Surrogate-model predictions

## zinc-blende GaAs, one Be atom in place of a host Ga atom paired with one As atom in place of a host Ga atom at nearest-neighbour distance
ML-HSE06 results
binding energy of the neutral pair: 1.16 eV

## 4H-SiC in P63mc, F in place of one C atom next to a Ti atom occupying a C site
surrogate HSE06 results
binding energy (attraction positive) for F_C(+3) + Ti_C(0) → F_C–Ti_C(+3): 0.87 eV

## wurtzite AlN, Ba_Al-K_Al pair
ML-HSE06 results
binding energy (positive if they attract) (Ba_Al(-1) + K_Al(-2) → Ba_Al–K_Al(-3)): -0.37 eV

## α-quartz SiO2, P on Si's site next to interstitial Cu
estimated HSE06 results
equilibrium binding energy at the conduction band's bottom: 0.47 eV

## zinc-blende InP, first-neighbour pair formed by one Ga atom in place of a host P atom and one Mg atom in place of a host In atom
ML-HSE06 results
energy released by the reaction Ga_P(-1) + Mg_In(-1) → Ga_P–Mg_In(-2): -0.27 eV

## zinc-blende ZnTe, La on Zn's site next to interstitial H
ML-estimated HSE06 results
binding energy (positive if they attract) (La_Zn(+1) + H_i(-1) → La_Zn–H_i(0)): 0.63 eV

## hafnon, HfSiO4, complex of niobium substituting for hafnium and titanium replacing a hafnium atom
estimated HSE06 results
binding energy (positive if they attract) (Nb_Hf(-1) + Ti_Hf(-1) → Nb_Hf–Ti_Hf(-2)): -0.14 eV

## fluorite CeO2, Mn_i defect with a single Cd atom replacing Ce as its nearest neighbour
ML-HSE06 results
binding energy of the pair in charge state +3: 2.35 eV

## HfZrO4 in Pc, Ti on Hf's site next to interstitial Mn, an ordered alloy
ML-HSE06 results
charge-neutral pair binding energy: 0.79 eV

## hexagonal GaN, first-neighbour pair formed by substitutional Cl on the N site and the N monovacancy
ML-predicted HSE06 results
pair binding energy at total charge +1: 1.31 eV

## cubic diamond (C), complex of substitutional Li on the C sublattice and substitutional O on the C sublattice
ML-HSE06 results
binding energy (positive if they attract) (Fermi level at the valence band's top): 4.15 eV

## diamond cubic Si, complex of Te at a site normally held by Si and one Li atom in an interstitial position at nearest-neighbour separation
ML-predicted HSE06 results
complex binding energy, Te_Si(0) + Li_i(+1) → Te_Si–Li_i(+1): 0.43 eV

## 2H-MoS2 in P63/mmc, Ba at a Mo site next to a P_S substitution
estimated HSE06 results
equilibrium binding energy at the conduction band's bottom: -0.83 eV

## α-Al2O3 in R-3c, La_Al substitutional defect paired with Co at an interstitial site at nearest-neighbour distance
ML-predicted HSE06 results
binding energy (positive if they attract) (La_Al(0) + Co_i(-1) → La_Al–Co_i(-1)): 0.64 eV

## bixbyite In2O3 in Ia-3, nearest-neighbour pair of the Be interstitial and substitutional Se on the O site
ML-predicted HSE06 results
binding energy (attraction positive) for Se_O(+2) + Be_i(+2) → Se_O–Be_i(+4): -1.04 eV

## cubic BN, single Mg atom replacing B immediately neighbouring a vacancy on the B sublattice
surrogate HSE06 results
binding energy (positive if they attract) (Mg_B(-1) + v_B(-3) → Mg_B–v_B(-4)): -1.15 eV